Predictions of a model fitted to DFT for real and hypothetical materials (not calculations)

compound; space group; theory; remark; result
amorphous Ti85Si10Ba5 oxide; -; ML-r2SCAN; a learned potential made the glass; zero-frequency dielectric constant 25.0
amorphous Ge0.12As0.12P0.18Se0.58; -; ML-r2SCAN; a learned potential made the glass; zero-frequency dielectric constant 9.9
Ba3SrFe12O22; P43212; ML-r2SCAN; -; effective mass of holes 3.7 m0
In0.6875Ga0.3125N/GaN on GaN(0001); -; ML-HSE06 with spin–orbit coupling; this method failed a lab check; valence band discontinuity ΔEv (positive if higher in In0.6875Ga0.3125N) 0.66 eV